Neural-network predictions for possibly hypothetical materials:

monolayer PtSe2 on Au(110) | ML-r2SCAN+rVV10 with HSE06 band edges (remark: this method failed a lab check) | n-type SBH: 0.79 eV
Pd(111)–SnSe monolayer interface | ML-r2SCAN+rVV10 with HSE06 band edges (remark: this method failed a lab check) | n-type SBH: 0.71 eV
monolayer PbI2 on Pb(111) | ML-r2SCAN+rVV10 with HSE06 band edges (remark: this method failed a lab check) | n-type SBH: -0.30 eV
Ni(111)–PdS2 monolayer interface | ML-r2SCAN+rVV10 with HSE06 band edges (remark: this method failed a lab check) | n-type SBH: 0.78 eV